# A fitted model's guesses for known or invented materials

| crystal | symmetry | system | functional | remark | result |
|---|---|---|---|---|---|
| amorphous Te56Nb28Si16 | - | - | ML-r2SCAN | a learned potential made the glass | static dielectric constant 17.0 |
| YAM | P21/c | Mn dopant on an Y site | ML-HSE06 | further charges may be stable | E(0/−1) - E_VBM 2.66 eV |